Approximate values: calculated results with some random noise added.

According to approximate r2SCAN+rVV10 with HSE06 band edges, the conduction offset (film less substrate) for WS$_2$ (0001) covered by SrN$_2$O$_6$ (111) equals -0.10 eV.
Using approximate r2SCAN+rVV10 with HSE06 band edges, we find that the conduction offset (film less substrate) for SiGe (110) covered by BaB$_2$Se$_6$ (001) is 0.3 eV.
We consider Pnnm FeP2(101) on Pnma CaZrO3(010), for which the approximate r2SCAN+rVV10 with HSE06 band edges conduction offset (film less substrate) is -1.9 eV.
Our approximate r2SCAN+rVV10 with HSE06 band edges estimate of the conduction offset (film less substrate) for SrO$_2$ (001) covered by ferroelectric orthorhombic HfO$_2$ (100) is 0.2 eV.
For reference, the approximate r2SCAN+rVV10 with HSE06 band edges conduction offset (film less substrate) for AlInAs$_2$ (100) [zincblende (110)] covered by ScTaO$_4$ (110) is about 0.38 eV.
Note that the approximate r2SCAN+rVV10 with HSE06 band edges conduction offset (film less substrate) for cubic GaN (110) covered by Ga$_2$AsP (112) [zincblende (110)] is 0.32 eV.
Property: conduction offset (film less substrate); system: Na$_3$OCl (110) covered by NbO$_2$ (100); approximate r2SCAN+rVV10 with HSE06 band edges value: about -0.3 eV.
With approximate r2SCAN+rVV10 with HSE06 band edges, the conduction offset (film less substrate) for tetragonal GeO$_2$ (100) covered by Te (10-10) is about 0.81 eV.
According to approximate r2SCAN+rVV10 with HSE06 band edges, the conduction offset (film less substrate) for CaSO$_4$ (001) covered by Ga$_2$AsP (112) [zincblende (110)] equals about -2.4 eV.
With the approximate r2SCAN+rVV10 with HSE06 band edges functional, the conduction offset (film less substrate) for La$_2$Hf$_2$O$_7$ (110) covered by K$_3$AuO (110) works out to -2.70 eV.
